{"compound": "Cu(001) on Ca-ended CaTiO3(010) (orthorhombic perovskite structure)", "method": "ML-r2SCAN+rVV10 with HSE06 band edges", "E_c − E_F at the interface [eV]": 0.96}
{"compound": "Sn(100) on Hf-ended SrHfO3(010) (orthorhombic perovskite structure)", "method": "ML-r2SCAN+rVV10 with HSE06 band edges", "E_c − E_F at the interface [eV]": 2.28}
{"compound": "Si-terminated La₂SiO₅ (010) (X1 oxyorthosilicate type) covered by TiAl (101)", "method": "ML-r2SCAN+rVV10 with HSE06 band edges", "E_c − E_F at the interface [eV]": 1.58}
{"compound": "TiN(001) on Si3N4(0001) (β-silicon nitride structure)", "method": "ML-r2SCAN+rVV10 with HSE06 band edges", "E_c − E_F at the interface [eV]": 3.44}
{"compound": "Pt(111) on ZnWO4(010) (wolframite structure)", "method": "ML-r2SCAN+rVV10 with HSE06 band edges", "E_c − E_F at the interface [eV]": 1.29}
{"compound": "TiO2-terminated BaTiO₃ (001) (cubic perovskite type) covered by Cr (110)", "method": "ML-r2SCAN+rVV10 with HSE06 band edges", "E_c − E_F at the interface [eV]": -0.16}
{"compound": "BaO (001) (rock salt type) covered by Al₃Sc (111)", "method": "ML-r2SCAN+rVV10 with HSE06 band edges", "E_c − E_F at the interface [eV]": 0.38}
{"compound": "Sr-terminated SrSnO₃ (010) (orthorhombic perovskite type) covered by Zn (0001)", "method": "ML-r2SCAN+rVV10 with HSE06 band edges", "E_c − E_F at the interface [eV]": 0.42}